Throughout this document, values are a machine-learned model's estimates of what the named functional would produce, not calculations or measurements. Some random noise has been added.

The ML-predicted HSE06 hybrid DFT prediction for the binding energy (isolated defects minus complex) for neutral defects of Bi substituting for N complexed with a Co interstitial defect in aluminum nitride is 1.05 eV.
The ML-predicted HSE06 hybrid DFT number for the binding energy (positive if they attract) (between neutral defects) of an interstitial hafnium atom complexed with an interstitial tantalum atom in zinc selenide is 2.1 eV.
Q: What is the ML-predicted HSE06 hybrid DFT binding energy for neutral pair from neutral constituents (positive = bound) for Mo on Si's site next to interstitial Cu in HfSiO4 (I41/amd)? A: 4.5 eV.
For a system consisting of B on Ga's site next to Te on P's site in zinc-blende GaP (F-43m), the ML-predicted HSE06 hybrid DFT binding energy (positive if they attract) (between neutral defects) is 0.87 eV.
If ML-predicted HSE06 hybrid DFT is used for In on Ga's site next to interstitial Cl in wurtzite GaN (P63mc), the resulting binding energy (positive if they attract) (between neutral defects) is about 0.6 eV.
We report the ML-predicted HSE06 hybrid DFT pair binding energy for neutral defects (positive = bound) for Al on Ga's site next to Si on Ga's site in zinc-blende GaP (F-43m) as 0.2 eV.
Evaluating the pairing energy (positive if bound) for neutral defects for Au on W's site next to Si on Se's site in 2H-WSe2 (P63/mmc) with ML-predicted HSE06 hybrid DFT gives 1.2 eV.
The predicted binding energy (positive if they attract) (between neutral defects) for a nearest-neighbor Cu_i–Cl_F pair in fluorite calcium fluoride, using ML-predicted HSE06 hybrid DFT, is -0.1 eV.
Question: For the Bi_O-V_O complex in monoclinic gallium oxide, what is the binding energy (positive if they attract) (between neutral defects) in ML-predicted HSE06 hybrid DFT? Answer: 1.7 eV.
The ML-predicted HSE06 hybrid DFT result for the E_bind (energy released on pairing) for neutral defects of the (V_O–Fᵢ) defect complex in tetragonal strontium titanate (I4/mcm, #140) is 6.02 eV.
Question: For the first-neighbour pair formed by an extra Ti atom on the monolayer and substitutional Se on the Mo site in 1L-MoTe₂, what is the binding energy (drop in energy from two distant neutral defects to one neutral pair) in ML-predicted HSE06 hybrid DFT? Answer: 3.0 eV.
Modelling the complex formed by an interstitial ruthenium atom and an interstitial aluminum atom in fluorite cerium dioxide with ML-predicted HSE06 hybrid DFT, one finds that the binding energy for neutral defects (energy released on pairing) is 0.59 eV.
